HgMgSe2 (space group Pmc21), Se migration by the interstitial mechanism, path: the easiest | ML-HSE06 on a learned potential's paths | activation energy for migration: 0.36 eV
cubic barium selenide (space group Fm-3m), Se vacancy diffusion, ion charge: -2, path: the easiest | ML-r2SCAN+rVV10 on a learned potential's paths | activation energy for migration: 1.60 eV
tetragonal NbBAs2Cl6O6 (space group P-4m2), B vacancy diffusion, ion charge: 3, path: the easiest | ML-HSE06 on a learned potential's paths | activation energy for migration: 1.56 eV
GaSb (space group F-43m), Sb migration by the interstitial mechanism, path: the easiest | ML-r2SCAN+rVV10 on a learned potential's paths | activation energy for migration: 0.32 eV
tetragonal Pa2NaRbS5 (space group I4/mcm), Pa vacancy diffusion, path: the easiest | ML-r2SCAN+rVV10 on a learned potential's paths | activation energy for migration: 2.07 eV
rhombohedral Ti5CaBa2O13 (space group R3m), Ba vacancy diffusion, ion charge: 2, path: the easiest | ML-r2SCAN on a learned potential's paths | activation energy for migration: 3.73 eV
Na3GeTeSe2 (space group P21/c), Te migration by the vacancy mechanism, charge: 2, path: the easiest | ML-HSE06 on a learned potential's paths | activation energy for migration: 0.86 eV
tetragonal Ti2Ba3O7 (space group I4/mmm), Ba vacancy diffusion, ion charge: 2, path: the easiest | ML-r2SCAN on a learned potential's paths | activation energy for migration: 2.46 eV